Estimates from a network trained on simulations for possibly hypothetical materials (not simulated directly).

Calculations on the a-ZrO₂–crystalline ZrAlN₂ interface with ML-DFT-r2SCAN (remark: a learned potential made the glass; this method failed a lab check) yield an effective work function of 3.52 eV.
Calculations on Co3Lu on amorphous Al2O3 with 7 O/nm² between them with ML-DFT-r2SCAN (remark: a learned potential made the glass; this method failed a lab check) yield an effective work function of 4.07 eV.
With ML-DFT-r2SCAN, we obtain for the a-Al₂O₃–crystalline Cu₃Pt interface (remark: a learned potential made the glass; this method failed a lab check) an effective work function of 4.93 eV.
With ML-DFT-r2SCAN, we obtain for crystalline AuMo on amorphous HfO2 (remark: a learned potential made the glass; this method failed a lab check) an effective work function of 4.38 eV.
With ML-DFT-r2SCAN, we obtain for the a-ZrO₂–Zn₃Ni interface (remark: a learned potential made the glass; this method failed a lab check) an effective work function of 3.86 eV.
With ML-DFT-r2SCAN, we obtain for largely disordered TiZn on amorphous ZrO2 (remark: a learned potential made the glass; this method failed a lab check) an effective work function of 3.73 eV.
Calculations on the a-ZrO₂–VRu interface with ML-DFT-r2SCAN (remark: a learned potential made the glass; this method failed a lab check) yield an effective work function of 4.13 eV.
With ML-DFT-r2SCAN, we obtain for the a-SiO₂–Mo₃Lu interface (remark: a learned potential made the glass; this method failed a lab check) an effective work function of 3.54 eV.
With ML-DFT-r2SCAN, we obtain for the a-HfO₂–V₃Bi interface, with 2 interfacial O atoms per nm² (remark: a learned potential made the glass; this method failed a lab check) an effective work function of 4.03 eV.
Calculations on the a-HfSiO₄–Cr₃Pt interface with ML-DFT-r2SCAN (remark: a learned potential made the glass; this method failed a lab check) yield an effective work function of 4.46 eV.
Calculations on NbSr on amorphous HfO2 with ML-DFT-r2SCAN (remark: a learned potential made the glass; this method failed a lab check) yield an effective work function of 3.23 eV.
Calculations on Cd3Sn on amorphous SiO2 with ML-DFT-r2SCAN (remark: a learned potential made the glass; this method failed a lab check) yield an effective work function of 4.02 eV.
With ML-DFT-r2SCAN, we obtain for the a-ZrO₂–Mg₃Nb interface (remark: a learned potential made the glass; this method failed a lab check) an effective work function of 3.53 eV.
Calculations on the a-ZrO₂–largely disordered Al₃Cu interface with ML-DFT-r2SCAN (remark: a learned potential made the glass; this method failed a lab check) yield an effective work function of 3.59 eV.
With ML-DFT-r2SCAN, we obtain for the a-Al₂O₃–largely disordered BeAl interface, with 4.5 interfacial O atoms per nm² (remark: a learned potential made the glass; this method failed a lab check) an effective work function of 3.41 eV.
With ML-DFT-r2SCAN, we obtain for ReZr on amorphous HfSiO4 (remark: a learned potential made the glass; this method failed a lab check) an effective work function of 3.91 eV.
Calculations on the a-Al₂O₃–largely disordered Tl₃Ba interface with ML-DFT-r2SCAN (remark: a learned potential made the glass; this method failed a lab check) yield an effective work function of 3.37 eV.
Calculations on the a-Al₂O₃–crystalline Hf₃ScN₄ interface with ML-DFT-r2SCAN (remark: a learned potential made the glass; this method failed a lab check) yield an effective work function of 4.91 eV.
With ML-DFT-r2SCAN, we obtain for Cu3Hf on amorphous HfSiO4 (remark: a learned potential made the glass; this method failed a lab check) an effective work function of 4.08 eV.
Calculations on the a-Al₂O₃–WSi₃ interface, with 2 interfacial O atoms per nm² with ML-DFT-r2SCAN (remark: a learned potential made the glass; this method failed a lab check) yield an effective work function of 4.39 eV.
With ML-DFT-r2SCAN, we obtain for the a-SiO₂–TaHf interface (remark: a learned potential made the glass; this method failed a lab check) an effective work function of 3.80 eV.
Calculations on the a-HfSiO₄–Mo₃Ca interface with ML-DFT-r2SCAN (remark: a learned potential made the glass; this method failed a lab check) yield an effective work function of 3.66 eV.
Calculations on the a-ZrO₂–IrCo interface with ML-DFT-r2SCAN (remark: a learned potential made the glass; this method failed a lab check) yield an effective work function of 4.72 eV.
Calculations on the a-HfO₂–Nb₃Sb interface, with 4.5 interfacial O atoms per nm² with ML-DFT-r2SCAN (remark: a learned potential made the glass; this method failed a lab check) yield an effective work function of 4.17 eV.
With ML-DFT-r2SCAN, we obtain for the a-Al₂O₃–crystalline NiRh interface (remark: a learned potential made the glass; this method failed a lab check) an effective work function of 4.98 eV.
Calculations on CoGa on amorphous HfSiO4 with ML-DFT-r2SCAN (remark: a learned potential made the glass; this method failed a lab check) yield an effective work function of 4.31 eV.
Calculations on the a-HfO₂–Ga₃W interface with ML-DFT-r2SCAN (remark: a learned potential made the glass; this method failed a lab check) yield an effective work function of 3.90 eV.
Calculations on the a-Al₂O₃–NiPd interface with ML-DFT-r2SCAN (remark: a learned potential made the glass; this method failed a lab check) yield an effective work function of 4.80 eV.
With ML-DFT-r2SCAN, we obtain for the a-ZrO₂–Pt₃Fe interface (remark: a learned potential made the glass; this method failed a lab check) an effective work function of 4.96 eV.
With ML-DFT-r2SCAN, we obtain for the a-HfSiO₄–crystalline Pd₃Ba interface (remark: a learned potential made the glass; this method failed a lab check) an effective work function of 4.14 eV.
Calculations on the a-ZrO₂–crystalline W₃Os interface, with 7 interfacial O atoms per nm² with ML-DFT-r2SCAN (remark: a learned potential made the glass; this method failed a lab check) yield an effective work function of 4.61 eV.
Calculations on the a-SiO₂–WAg interface with ML-DFT-r2SCAN (remark: a learned potential made the glass; this method failed a lab check) yield an effective work function of 3.90 eV.